Approximate values: calculated results with some random noise added.

The predicted energy of segregation from the bulk for arsenic incorporated in the film on the Si site surrounded by 4 Ti and 3 Si atoms (site 11) in wide sample 5 of silicon contacted with amorphous Ti0.50Si0.50, using approximate r2SCAN (Ansatz, on VASP's structure), is -0.47 eV.
For 1L-MoS2 in contact with molybdenum(111), the approximate r2SCAN+rVV10 rigid work of separation is about 2.35 J/m2.
Here the E_rel of the interface interstitial vs. the main interface site for an interstitial chlorine atom at the interface of Al0.5Ga0.5As grown on (001)-oriented GaAs (1.56 x 10^14 cm^-2) is given by approximate DFT-r2SCAN as about 0.02 eV.
The predicted binding energy between a solute atom and a vacancy (positive if favourable) for vacancy-assisted diffusion of substitutional palladium on titanium sites in hcp titanium (P63/mmc), using approximate DFT-r2SCAN, is about 0.18 eV.
The migration barrier for 3D diffusion obtained with approximate DFT-r2SCAN for As migration by the interstitial mechanism in Y2O3 (Ia-3, bixbyite, charge +3) is 2.12 eV.
For substitutional Ga on Ge or Si sites at the Si0.75Ge0.25/Si(001) interface (0.84 x 10^14 cm^-2) (remark: the alloy is an ordered stand-in), the approximate DFT-r2SCAN segregation energy E_seg from the Si0.75Ge0.25 interior is about 0.06 eV.
The approximate DFT-r2SCAN value of the segregation energy E_seg from the InP interior for an interstitial fluorine atom at the interface of In0.5Al0.5As grown on (001)-oriented InP (0.72 x 10^14 cm^-2) is about -0.5 eV.
Approximate r2SCAN with hybrid band edges puts the CBO (insulator minus the semiconductor) for amorphous Ta0.9Al0.1O2.06N0.23 on GaN (remark: a learned potential made the glass; this method failed a lab check: barrier for electrons) at 1.3 eV.
In the approximate DFT-HSE06 description of GaAs on Ge(001) with Se incorporated on Ge sites at the interface (1.55 x 10^14 cm^-2), the band offset shift (GaAs − Ge) is 0.4 eV.
The approximate DFT-r2SCAN value of the ΔE relative to the closest pair (lowest found, q = +1, d = 3.55 Å) for a sulfur–silicon defect pair (S(O)–Si(Ga)) in β-gallia (C2/m) is -0.6 eV.
For a sulfur–silicon defect pair (S(N)–Si(Al)) in 2H-aluminium nitride, the ΔE relative to the closest pair (lowest found, q = +2, d = 3.64 Å) at the approximate DFT-r2SCAN level of theory is about -0.24 eV.
The predicted interface separation energy for tetragonal silver aluminum selenide (110) with a cubic germanium(111) overlayer, using approximate r2SCAN+rVV10, is 1.09 J/m2.
